# Properties predicted by machine learning

Q: What does ML-r2SCAN give for the (100) surface of Ir3Zn4 (Fm-3m)?
A: The electron work function is 4.30 eV.

Task: estimate the ML-r2SCAN result for an orthorhombic Ho2Ni3Si5(0 2 1) slab (Ibam, orthorhombic).
Answer: electron work function 4.21 eV

Q: What does ML-r2SCAN give for the (001) surface of GaSi2 (Pmna)?
A: The electron work function is 4.52 eV.

Q: What does ML-r2SCAN give for the (110) surface of Fe3CoB4 (Pm)?
A: The electron work function is 4.96 eV.